These calculated values have been blurred a little, so none is exact.

This section concerns B substituting for Al or Ga at the AlN/GaN(0001) interface (2.85 x 10^14 cm^-2), whose interface segregation energy with respect to a bulk-like site in GaN in approximate HSE06 is about 0.0 eV.
Question: For Zn in place of Al or Ga at the interface of AlN on GaN(0001) (2.85×10¹⁴ per cm²), what is the interface segregation energy with respect to a bulk-like site in AlN in approximate HSE06? Answer: -0.2 eV.
For P substituting for Ge or Si at the interface between Si0.5Ge0.5 and the Ge(001) substrate (1.55 x 10^14 cm^-2) (remark: the alloy is an ordered stand-in), the E_seg (from bulk Ge) expected from approximate HSE06 is about -0.18 eV.
The interface segregation energy with respect to a bulk-like site in In0.5Ga0.5As that approximate HSE06 assigns to Zn in place of Ga or In at the interface of In0.5Ga0.5As on InP(001) (1.43×10¹⁴ per cm²) is about 0.0 eV.
As for the Al0.25Ga0.75N/GaN(0001) heterostructure with an interfacial N atom replaced by Bi (2.85 x 10^14 cm^-2), the interface segregation energy with respect to a bulk-like site in GaN with approximate r2SCAN comes out at -0.04 eV.
In approximate r2SCAN, the E_seg (from bulk Si) associated with a substitutional B impurity (Ge or Si site) at the Si0.75Ge0.25-on-Si(001) interface (1.69 x 10^14 cm^-2) (remark: the alloy is an ordered stand-in) is -0.11 eV.
For the E_seg (from bulk Si) for GaP on Si(001) with Te incorporated on Si sites at the interface (1.69 x 10^14 cm^-2), the approximate r2SCAN value is -0.25 eV.
Estimated interface segregation energy with respect to a bulk-like site in In0.5Al0.5As for Sc substituting for Al or In at the In0.5Al0.5As/InP(001) interface (0.72 x 10^14 cm^-2) (approximate r2SCAN): -0.13 eV.
With the approximate r2SCAN functional, the interface segregation energy with respect to a bulk-like site in GaAs for Li (interstitial) at the boundary between the GaAs layer and the underlying Ge(001) (1.55 x 10^14 cm^-2) works out to -0.24 eV.
At the approximate r2SCAN level, the E_seg (from bulk Si) for Cl in an interfacial interstitial site of the Ge-on-Si(111) heterostructure (1.95 x 10^14 cm^-2) (remark: another sort of site lies lower) is about -0.21 eV.
For reference, the approximate HSE06 interface segregation energy with respect to a bulk-like site in Si0.5Ge0.5 for S substituting for Ge or Si at the interface between Si0.5Ge0.5 and the Ge(001) substrate (1.55 x 10^14 cm^-2) (remark: the alloy is an ordered stand-in) is about 0.04 eV.
